About these data: all values are estimated by a machine-learned model of the named method and are neither calculated nor measured. Some random noise has been added.

According to ML-estimated r2SCAN, the interface segregation energy for the Mg-on-Si substitution at an interface site in the AuZn/Si(110) stack (remark: an idealized interface) equals -2.10 eV.
Estimated neutral complex binding energy for a single Sb atom replacing F with an interstitial vanadium atom as its nearest neighbour in fluorite CaF2 (ML-estimated HSE06): 4.68 eV.
Result for an interface holding B at 0.45 monolayer coverage between Al3Sc(111) and C54-type TiSi2(111) (remark: not checked against measurements), ML-estimated r2SCAN level, relaxed work of separation (impurity left on the energetically preferred surface): 1.7 J/m².
When the Pb(111)/Si-ended caesium chloride-type RuSi(111) interface with C at 4.9 atoms per nm² (remark: this method has passed no lab check, and failed one on pairs that react) is treated with ML-estimated r2SCAN+rVV10, the interfacial work of separation (both surfaces relaxed, impurity retained by the one that binds it more strongly) is about 1.1 J/m2.
Result for γ-LiAlO2-type LiAlO2(100) coated with NiAl(110), with O at a coverage of 1/4 ML at the boundary (remark: not checked against measurements), ML-estimated r2SCAN level, relaxed work of adhesion: about 0.40 J/m².
The relaxed adhesion energy (work per area to split the interface, minimized over which surface keeps the impurity) for an interface holding 3.4 B atoms per square nanometre between Cr(110) and Ta2C(01-11) (anti-CdI2 structure) (remark: not checked against measurements), according to ML-estimated r2SCAN, is about 4.6 J/m².
ML-estimated r2SCAN | the Ni(111)/SrMoO4(001) (scheelite structure) junction incorporating an amount of F equivalent to 1/2 ML (remark: not checked against measurements) | relaxed adhesion energy (work per area to split the interface, minimized over which surface keeps the impurity) | about 0.29 J/m2
Density functional theory with ML-estimated HSE06 puts the incremental binding energy (separate cluster and interstitial minus the combined complex, all neutral) for a complex of one vacancy and two Se on adjoining lattice sites in silicon after capturing a single Pt interstitial at about 2.85 eV.
Using ML-estimated HSE06, we find that the total complex binding energy (summed formation energies of the neutral constituents minus that of the neutral cluster) for the vacancy-centred MgS3V cluster in Si (Fd-3m) is 9.8 eV.
Turning to Cd(0001) bonded to V-ended VB2(0001) (aluminium diboride structure) with 3.7 atoms of C per square nanometre in between (remark: this method has passed no lab check, and failed one on pairs that react), the ML-estimated r2SCAN+rVV10 relaxed separation work (lower of the values for leaving the impurity on the film or on the substrate) amounts to about 2.1 J/m².
In the ML-estimated r2SCAN description of the amorphous Lu0.8Nb0.2O1.7/Ge(001) interface with one In atom in place of a host Ge atom (remark: an idealized interface; a learned potential made the glass), the dopant segregation energy (best interface site relative to the semiconductor interior, negative if the interface is preferred) is -1.0 eV.
The ML-estimated HSE06 value of the binding energy of the added interstitial for a vacancy whose nearest neighbours include four Bi in silicon with the Mn_i defect attached (remark: all defects neutral) is 0.7 eV.
ML-estimated r2SCAN | interstitial Pt at the interface of Ge(001) with an overlayer of amorphous SiO2 (remark: an idealized interface; a learned potential made the glass) | minimum segregation energy (interface minus semiconductor interior, at the most favourable site) | -1.1 eV
[ML-estimated r2SCAN] The segregation energy (negative when the best interface site is more stable than a site inside the semiconductor) for Be substituting for Si at the LaGe/Si(001) interface (remark: an idealized interface) is -1.48 eV.
Checked the ML-estimated r2SCAN relaxed interfacial work of separation for the W(110)/B-type pentoxide-type Nb2O5(111) boundary decorated with a sheet density of 6.9e14 S atoms per cm² (remark: not checked against measurements) and got about 0.2 J/m2.
The ML-estimated r2SCAN number for the segregation energy (final minus initial energy as the dopant leaves the semiconductor interior for the best interface site) of one Hf atom in an interstitial position in the interfacial region of NiGe (MnP type)/Si(110) (remark: an idealized interface) is about -2.32 eV.
Evaluating the segregation energy (final minus initial energy as the dopant leaves the semiconductor interior for the best interface site) for a single P atom replacing Si at the interface that Si(110) forms with ZrH (remark: an idealized interface) with ML-estimated r2SCAN gives -0.9 eV.
For N at an interstitial site at the interface of Ge(001) with an overlayer of Eu (bcc) (remark: an idealized interface), ML-estimated r2SCAN gives the interfacial segregation energy as about -4.0 eV.
